# Properties predicted by machine learning for materials that may not exist (not first-principles results)

Crystal & Symmetry & Functional & Electronic polarisability [Å³ per formula unit] \\
\hline
orthorhombic Sc₂TeSe₂ & Fddd & ML-r2SCAN & 23.8 \\
monoclinic GdRhAs₂O₈ & P2₁ & ML-r²SCAN+U and HSE06 & 17.8 \\
IrAsSi & P21/c & ML-HSE06 & 9.8 \\
Mn2Cr2Ga2Sn2O15 & P1 & ML-HSE06 & 33.7 \\
KLaSe2 & R-3m & ML-HSE06 & 16.7 \\
tetragonal In₂Sn₆Pb₃SeO₂₄ & I-4 & ML-r2SCAN & 54.5 \\
trigonal Eu₂Cl₃Br & P-3m1 & ML-HSE06 & 17.5 \\
CaBiTaO6 & P-31c & ML-HSE06 & 15.3 \\